Task: estimate the ML-r2SCAN result for As2TeSeS (space group P1, #1) (absolute temperature 300 K).
Answer: lattice thermal conductivity (c) 0.96 W/(m K)

Q: What does ML-r2SCAN give for SrNiO2 (space group Pnma, #62) (absolute temperature 300 K)?
A: The lattice thermal conductivity (c) is 7.8 W/(m K).

Q: What does ML-r2SCAN give for K5Tm4Si4O16F (space group I-4, #82) (absolute temperature 300 K)?
A: The lattice thermal conductivity (c) is 2.59 W/(m K).

Task: estimate the ML-r2SCAN+rVV10 result for Sr2Ge9Te6Se2S4 (space group P2_1/c, #14) (absolute temperature 300 K).
Answer: lattice thermal conductivity (c) 0.55 W/(m K)

Q: What does ML-r2SCAN give for Cu2Sn2P6O21 (space group P63/mcm) (at 300 K)?
A: The lattice thermal conductivity (c) is 1.71 W/(m K).

Task: estimate the ML-r2SCAN result for YInSe3 (space group Pnma, #62) (absolute temperature 300 K).
Answer: lattice thermal conductivity (c) 0.77 W/(m K)

Task: estimate the ML-r2SCAN result for AlMo2O7F (space group P2/c, #13) (absolute temperature 300 K).
Answer: lattice thermal conductivity (c) 7.8 W/(m K)

Q: What does ML-r2SCAN give for SmTaO4 (space group C2/c) (at 300 K)?
A: The lattice thermal conductivity (c) is 5.9 W/(m K).

Task: estimate the ML-r2SCAN result for Ag2MgGeS4 (space group I-4) (at 300 K).
Answer: lattice thermal conductivity (c) 0.61 W/(m K)

Task: estimate the ML-r2SCAN+U result for Sc3Al3Fe3B2S6O9 (space group Pnnm) (at 300 K).
Answer: lattice thermal conductivity (c) 5.1 W/(m K)

Q: What does ML-r2SCAN+U give for Cs4FeRuO6 (space group P2/c, #13) (absolute temperature 300 K)?
A: The lattice thermal conductivity (c) is 0.97 W/(m K).

Task: estimate the ML-r2SCAN result for NaTa3O8 (space group Ibam, #72) (absolute temperature 300 K).
Answer: lattice thermal conductivity (c) 3.03 W/(m K)

Q: What does ML-r2SCAN give for MgTi2Se5 (space group Cmcm, #63) (absolute temperature 300 K)?
A: The lattice thermal conductivity (c) is 2.31 W/(m K).

Q: What does ML-r2SCAN give for Rb2Be3Mo2O10 (space group P1, #1) (absolute temperature 300 K)?
A: The lattice thermal conductivity (c) is 0.77 W/(m K).

Q: What does ML-r2SCAN+rVV10 give for Ba2MgAs2 (space group Cmc2_1, #36) (absolute temperature 300 K)?
A: The lattice thermal conductivity (c) is 1.96 W/(m K).

Q: What does ML-r2SCAN+rVV10 give for InBS2 (space group C2/m, #12) (absolute temperature 300 K)?
A: The lattice thermal conductivity (c) is 0.55 W/(m K).

Task: estimate the ML-r2SCAN result for MnZrSe3 (space group P21/m) (at 300 K).
Answer: lattice thermal conductivity (c) 1.55 W/(m K)

Task: estimate the ML-r2SCAN result for Tl2ZrO3 (space group Cmcm, #63) (absolute temperature 300 K).
Answer: lattice thermal conductivity (c) 2.22 W/(m K)

Task: estimate the ML-r2SCAN+U+rVV10 result for LiMoSiO4 (space group Pnma, #62) (absolute temperature 300 K).
Answer: lattice thermal conductivity (c) 6.6 W/(m K)

Q: What does ML-r2SCAN give for C4H4Br2O4 (space group P2_1/c, #14) (absolute temperature 300 K)?
A: The lattice thermal conductivity (c) is 1.46 W/(m K).

Q: What does ML-r2SCAN give for Sr2La8SnSi5O26 (space group P1, #1) (absolute temperature 300 K)?
A: The lattice thermal conductivity (c) is 1.78 W/(m K).

Task: estimate the ML-r2SCAN+rVV10 result for CdIn4P4S (space group R3m) (at 300 K).
Answer: lattice thermal conductivity (c) 15.3 W/(m K)

Q: What does ML-r2SCAN give for Cu2ZnGeSe2S2 (space group Pmn21) (at 300 K)?
A: The lattice thermal conductivity (c) is 6.4 W/(m K).

Q: What does ML-r2SCAN give for Ba2S3 (space group P21/c) (at 300 K)?
A: The lattice thermal conductivity (c) is 0.81 W/(m K).

Q: What does ML-r2SCAN+rVV10 give for RbCeTe4 (space group P4/nbm) (at 300 K)?
A: The lattice thermal conductivity (c) is 0.54 W/(m K).

Q: What does ML-r2SCAN give for Ba3SrGeO6 (space group I-4m2, #119) (absolute temperature 300 K)?
A: The lattice thermal conductivity (c) is 1.59 W/(m K).

Task: estimate the ML-r2SCAN result for Ba3AlO4F (space group I4/mcm, #140) (absolute temperature 300 K).
Answer: lattice thermal conductivity (c) 1.47 W/(m K)

Q: What does ML-r2SCAN give for Sn3Si (space group P-4m2, #115) (absolute temperature 300 K)?
A: The lattice thermal conductivity (c) is 23.8 W/(m K).

Task: estimate the ML-r2SCAN result for BeAl2SiAs4 (space group I-4, #82) (absolute temperature 300 K).
Answer: lattice thermal conductivity (c) 68 W/(m K)

Q: What does ML-r2SCAN+U give for Ba2FePaO6 (space group I4/mmm, #139) (absolute temperature 300 K)?
A: The lattice thermal conductivity (c) is 3.51 W/(m K).

Task: estimate the ML-r2SCAN+rVV10 result for AsSi3 (space group Cm, #8) (absolute temperature 300 K).
Answer: lattice thermal conductivity (c) 23.0 W/(m K)

Task: estimate the ML-r2SCAN+rVV10 result for BaAl2Ga2S5 (space group C2/m, #12) (absolute temperature 300 K).
Answer: lattice thermal conductivity (c) 1.28 W/(m K)